# Learned estimates of DFT results for possibly hypothetical materials

ML-HSE06 with spin–orbit coupling run on Ge/In0.375Ga0.625As0.3125Sb0.6875 on InP(001) (remark: this method failed a lab check) finished: valence band discontinuity ΔEv (positive if higher in the first layer) = -0.03 eV
ML-r2SCAN run on Li5CoNiAu5 in P4/mmm, (110) surface finished: E_surf = 0.87 J/m2
ML-r²SCAN with HSE06 band edges run on C12H13NO5 in P-1, #2, Mg_H (remark: further charges may be stable) finished: acceptor ionization energy (0/-) = 2.88 eV
ML-r2SCAN run on Sr3Al2PdO8 in P-3m1 finished: effective mass of electrons = 2.8 m₀
ML-HSE06 run on Hg2BeTe3 in Cmc2_1, #36, Ga_Hg (remark: further charges may be stable) finished: acceptor ionization energy (0/-) = 1.15 eV
ML-r2SCAN run on CeRhBa5 in P-6m2, #187 finished: electrical resistivity at 300 K = 115 μΩ·cm
ML-HSE06 run on Ba10YBi9O30 in P-1 finished: predicted energy band gap = 0.72 eV
ML-r²SCAN with hybrid band edges run on amorphous Al0.7Ge0.3O1.84Sr0.2 on GaN (remark: a learned potential made the glass; this method failed a lab check) finished: conduction band offset (insulator relative to the semiconductor) = 2.06 eV